{"formula": "Pd2Ga on a Ge(100) substrate", "xc": "ML-DFT (r2SCAN)", "interface energy E_int [J/m²]": 0.67}
{"formula": "Gd7LuMo12O48", "sg": "Cm", "xc": "ML-DFT (r2SCAN)", "remark": "without LO-TO splitting", "top zone-centre optical mode [cm⁻¹]": 991}
{"formula": "HO4SeY3", "sg": "C2, #5", "xc": "ML-hybrid DFT (HSE06)", "electronic part of the relative permittivity (ε_el)": 4.57}
{"formula": "a-Zn0.4Ge0.33W0.18In0.09O1.74", "xc": "ML-r2SCAN with HSE06's shift", "remark": "a learned potential made the glass; this method failed a lab check", "predicted Tauc band gap [eV]": 4.01}